Surrogate-model predictions

At the surrogate HSE06 level, Na on Hf's site next to interstitial Cu in monoclinic HfO2 [P21/c] (remark: shallow levels aren't counted) shows a (1-/2-) defect level above the top of the valence band of 3.31 eV.